Surrogate-model predictions

A complex of nitrogen incorporated on the oxygen sublattice and an oxygen interstitial in monoclinic zirconium dioxide in P2_1/c was studied in ML-HSE06 (remark: shallow levels aren't counted), where its E(1+/1-) - E_VBM equals 2.57 eV. As on N's site next to C on O's site in Si2N2O in Cmc21 was studied in ML-predicted HSE06, where its binding energy of the complex for As_N× + C_O′ → (As_N–C_O)′ (energy cost of separating the pair) equals 0.49 eV. Diffusion of silicon-site copper via silicon vacancies in nickel monosilicide in Pnma (orthorhombic) was studied in ML-predicted r2SCAN, where its migration barrier equals 1.66 eV. Within surrogate HSE06, a complex of germanium incorporated on the beryllium sublattice and potassium incorporated on the beryllium sublattice in wurtzite beryllium oxide (remark: shallow levels aren't counted) is found to have an E(3+/2+) - E_VBM of 0.21 eV.